Estimates only: a machine-learned model predicted what each named method would give, and no value below is a calculation or measurement. Some random noise has been added.

[ML-predicted DFT-HSE06] The Eb (positive = bound) for neutral pair from neutral constituents for the Znᵢ-Y(Ge) complex in α-quartz GeO₂ is 5.4 eV.
With ML-predicted DFT-HSE06, the binding energy Eb for neutral pair from neutral constituents (positive means attraction) for a defect pair of a missing Ce atom and a Ga-on-Ce substitution (V_Ce–Ga_Ce) in ceria (CeO2) (Fm-3m, cubic) is -0.1 eV.
Checked the ML-predicted DFT-HSE06 binding energy Eb (neutral defects, isolated defects minus complex) for the Ag–Te complex (Agᵢ–Te_As) in CuAu-I ordered In₀.₅Ga₀.₅As (an ordered alloy) and got about 0.0 eV.
In ML-predicted DFT-HSE06, the pair binding energy (isolated defects minus complex) for neutral defects associated with the V_P-Na_Ga complex in GaP is 3.9 eV.
Here the E_bind (neutral defects, > 0 is attractive) for the (N_P + Liᵢ) complex in 3C-gallium(III) phosphide is given by ML-predicted DFT-HSE06 as 0.8 eV.
This section concerns a Ta–Al defect pair (Ta_i–Al_i) in cubic Sc2O3 (Ia-3, #206), whose pairing energy for neutral pair from neutral constituents (> 0 is attractive) in ML-predicted DFT-HSE06 is 0.54 eV.
What does ML-predicted DFT-HSE06 give for the E_bind for neutral pair from neutral constituents (energy released on pairing) of a substitutional boron impurity at the nitrogen site neighboring a substitutional carbon impurity at the oxygen site (B_N–C_O) in sinoite (Si2N2O)? about 3.0 eV.
Density functional theory with ML-predicted DFT-HSE06 puts the binding energy (positive if they attract) (between neutral defects) for an interstitial Ni atom paired with a Ti vacancy defect (Ni(i)–Vac(Ti)) in anatase titania (I41/amd, #141) at 5.79 eV.
